# Surrogate-model predictions for known or invented materials

Ir3Lu2Rh (P6_3/mmc) by ML-r2SCAN, from the Fermi surface -> mean plasma frequency 3.22 eV
Ba18InO23Ta2 (P-3m1) by ML-r2SCAN meta-GGA -> plasma frequency 0.92 eV
BaMg2Zn2 (I4/mmm) by ML-r2SCAN meta-GGA -> plasma frequency 4.96 eV
AuCa3Cr10F2Ir5Pb6 (I4/mcm) by ML-r2SCAN meta-GGA -> plasma frequency 1.79 eV